# Properties predicted by machine learning for possibly hypothetical materials

ML-r2SCAN+U run on Na6NiO4 (space group Cc) finished: highest phonon frequency = 608 cm-1
ML-r2SCAN+U run on NaCoMnGeO6 (space group P21) finished: highest phonon frequency = 781 cm-1
ML-r2SCAN+rVV10 run on orthorhombic Rb2LiCl3 (space group Pnma) finished: highest phonon frequency = 397 cm-1
ML-r2SCAN run on cubic Zr4Fe2N (space group Fd-3m) finished: highest phonon frequency = 517 cm-1
ML-r2SCAN+U run on FeBTeO6 (space group P42nm) finished: highest phonon frequency = 1106 cm-1
ML-r2SCAN run on hexagonal Ba3Fe2TeO9 (space group P6_3mc) finished: highest phonon frequency = 758 cm-1
ML-r2SCAN run on L12 NbRh3 finished: highest phonon frequency = 255 cm-1
ML-r2SCAN run on RaCdO2 (space group Pnma) finished: highest phonon frequency = 501 cm-1
ML-r2SCAN+U run on monoclinic Ni2Nb2O7 (space group C2/m) finished: highest phonon frequency = 977 cm-1
ML-r2SCAN run on triclinic YAl2AgSeS4 (space group P-1) finished: highest phonon frequency = 502 cm-1
ML-r2SCAN+rVV10 run on rhombohedral ThNI (space group R-3m) finished: highest phonon frequency = 611 cm-1
ML-r2SCAN run on Ca2ZnGe2OS6 (space group P-421m) finished: highest phonon frequency = 705 cm-1
ML-r2SCAN run on triclinic RhSi2O(AsO4)3 (space group P1) finished: highest phonon frequency = 1119 cm-1
ML-r2SCAN+U run on tetragonal HfMo3SeO11 (space group P-4m2) finished: highest phonon frequency = 976 cm-1
ML-r2SCAN run on monoclinic BaAg2GeSeS3 (space group Cm) finished: highest phonon frequency = 405 cm-1
ML-r2SCAN run on rhombohedral ScWF6 (space group R-3) finished: highest phonon frequency = 642 cm-1